Surrogate-model predictions

Within ML-predicted r2SCAN+rVV10, Ru₄Si₃(001)/ScSe(100) is found to have a W_sep of 2.4 J/m2.
Th(100)/Mo₂C(010) was studied in ML-predicted r2SCAN+rVV10, where its W_sep equals 4.05 J/m2.
R-3m Bi2Se3(0001) on R-3m KDyS2(0001) was studied in ML-predicted r2SCAN+rVV10, where its W_sep equals 0.29 J/m2.
SrNb₄O₆(001)/BaHfN₂(001) was studied in ML-predicted r2SCAN+rVV10 (remark: this method failed a lab check: work of separation), where its W_sep equals 2.56 J/m2.